Estimates, from a fitted model

# ML-estimated volume modulus [gigapascals]; ML-estimated total thermal conductivity [W/(m K)]; ML-estimated enthalpy of formation from the elements [eV per atom]
Sm₂.₁₁Si₂Mg₀.₈₉, 77 8.0 -0.74
K₀.₅Li₁.₅O, 55 4.67 -1.85
H₁.₉O₀.₁, 1.72 3.20 -0.04
Gd₂CF₂, 94 3.62 -2.60
HgCd₄Te₄Se, 42.6 0.94 -0.46
SbTe₀.₉₅Se₀.₀₅Br, 22.8 0.79 -0.34
Fe2SiO5, 162 7.5 -2.21
TbSmO3, 150 2.00 -3.82